Mg3GeN (Pm-3m) by ML-r²SCAN => unscreened plasma frequency 4.40 eV
HfCuTa2 (P4/nmm) by ML-r²SCAN => bulk elastic modulus 164 GPa